Surrogate-model predictions for known or invented materials.

ML-r²SCAN+rVV10 run on NiAl (110)/delafossite-type CuAlO2 (01−12) interface (remark: this method failed a lab check) finished: work of separation = 1.16 J m-2
ML-r²SCAN+rVV10 run on Ir(111) on S-ended Ti2SC(0001) (211 MAX structure) (remark: this method failed a lab check) finished: work of separation = 2.06 J m-2
ML-r²SCAN+rVV10 run on Cr(110) on Al-ended AlB2(0001) (aluminium diboride structure) (remark: this method failed a lab check) finished: work of separation = 3.85 J m-2
ML-r²SCAN+rVV10 run on Rh (001)/N-terminated TaN (0001) (tungsten carbide type) interface (remark: this method failed a lab check) finished: work of separation = 4.02 J m-2
ML-r²SCAN+rVV10 run on Tl (0001)/rock salt-type VN (110) interface (remark: this method failed a lab check) finished: work of separation = 1.46 J m-2
ML-r²SCAN+rVV10 run on Ir (111)/C40-type VSi2 (11−21) interface (remark: this method failed a lab check) finished: work of separation = 4.80 J m-2
ML-r²SCAN+rVV10 run on Al (001)/B-type pentoxide-type Nb2O5 (111) interface (remark: this method failed a lab check) finished: work of separation = 1.13 J m-2
ML-r²SCAN+rVV10 run on NiAl(110) on NaF(001) (rock salt structure) (remark: this method failed a lab check) finished: work of separation = 0.40 J m-2